- tetragonal Ag9Ir2Ca (I41/amd): ML-r2SCAN meta-GGA plasmonic quality −ε1/ε2 at 633 nm 0.54
- orthorhombic PtPd3Bi2Sr2 (Imm2): ML-r2SCAN meta-GGA plasmonic quality −ε1/ε2 at 633 nm 0.09
- Al2Zn2SiPIr9 (P-3m1): ML-r2SCAN meta-GGA plasmonic quality −ε1/ε2 at 633 nm 0.00
- ErIr2Pt (P4/mmm): ML-r2SCAN meta-GGA plasmonic quality −ε1/ε2 at 633 nm 0.52
- rhombohedral Ir2Fe6Zn3Ba3 (R3m): ML-r2SCAN meta-GGA plasmonic quality −ε1/ε2 at 633 nm 0.09
- orthorhombic Zn2Ca9Sr3 (Immm): ML-r2SCAN meta-GGA plasmonic quality −ε1/ε2 at 633 nm 1.80
- orthorhombic Au2GaZn2Mg (Cmmm): ML-r2SCAN meta-GGA plasmonic quality −ε1/ε2 at 633 nm 0.97
- orthorhombic Zn5Ca5Ba2 (Amm2): ML-r2SCAN meta-GGA plasmonic quality −ε1/ε2 at 633 nm 1.14